Surrogate-model predictions

## Ru (0001) bonded to Nb-ended NbB2 (0001)
surrogate r2SCAN+rVV10 results
remark: this method has passed no lab check, and failed one on pairs that react
work of separation W_sep: 6.07 J m⁻²

## BaSnO3 (110)/CaZrO3 (001) stack
surrogate r2SCAN+rVV10 results
work of separation W_sep: 3.07 J m⁻²

## KErS2 (10-14)/CsCl (110) stack
surrogate r2SCAN+rVV10 results
work of separation W_sep: 0.45 J m⁻²

## Pt2Ge3 (100)/AlN (10-10) stack
surrogate r2SCAN+rVV10 results
remark: this method failed a lab check: work of separation
work of separation W_sep: 1.85 J m⁻²

## Ni (111) bonded to PdSi (011)
surrogate r2SCAN+rVV10 results
remark: this method has passed no lab check, and failed one on pairs that react
work of separation W_sep: 3.63 J m⁻²

## Cmmm Ta5B6(010) on P4/mmm TaRu(110)
surrogate r2SCAN+rVV10 results
work of separation W_sep: 6.13 J m⁻²

## SrS (100)/hexagonal Si3N4 (10-10) stack
surrogate r2SCAN+rVV10 results
work of separation W_sep: 1.36 J m⁻²

## I4/mmm VNi3(001) on F-43m ZnS(100)
surrogate r2SCAN+rVV10 results
remark: this method failed a lab check: work of separation
work of separation W_sep: 2.63 J m⁻²

## Pm-3m FeRh(100) on Pnma Ba3GeO(010)
surrogate r2SCAN+rVV10 results
remark: this method failed a lab check: work of separation
work of separation W_sep: 1.32 J m⁻²

## BeF2 (10-11)/Na2S (110) stack
surrogate r2SCAN+rVV10 results
work of separation W_sep: 1.25 J m⁻²

## P42/mnm MoO2(100) on Pnma SrCaGe(001)
surrogate r2SCAN+rVV10 results
remark: this method failed a lab check: work of separation
work of separation W_sep: 1.6 J m⁻²

## InF3 (01-12)/CoF2 (100) stack
surrogate r2SCAN+rVV10 results
work of separation W_sep: 0.83 J m⁻²